ML-r2SCAN+rVV10 gives the cubic NiMnSb(110)/cubic Rb₂Se(111) interface (remark: this method failed a lab check) an ideal work of separation (W_sep) of 0.43 J/m^2.
ML-r2SCAN with HSE06's shift predicts that amorphous Zn70W15Ge10Si5 oxide (remark: a learned potential made the glass; this method failed a lab check) has an estimated Tauc gap of 3.67 eV.
ML-r2SCAN+rVV10 predicts that GaKSe₂Cl₆ (P1̄, triclinic) (remark: without LO-TO splitting) has a maximum zone-center phonon frequency (no LO-TO splitting) of 381 cm^-1.
ML-r2SCAN+rVV10 predicts that BaSb2Te4 (R-3m) has an effective mass of electrons of 0.194 mₑ.
ML-r2SCAN+rVV10 gives Ni₂CaSr₃Ba₂Si₄O₁₆ (P3m1, trigonal) a shear modulus of 62 GPa.
ML-r2SCAN and r2SCAN+rVV10 gives Al₄BaSe₇ (Pmn2₁, orthorhombic) an ion-clamped dielectric constant of 5.28.
ML-r2SCAN on a learned potential's paths gives Cu vacancy (V_{Cu}) diffusion in CuP₂O₄ (P4₂/mbc, tetragonal) (ion charge: 2, path: the easiest) a migration energy barrier of 0.88 eV.
ML-r2SCAN+rVV10 gives amorphous 87.6HfO₂·8.4Al₂O₃·3.9Sc₂O₃ (remark: a learned potential made the glass) a tensile modulus of 152 GPa.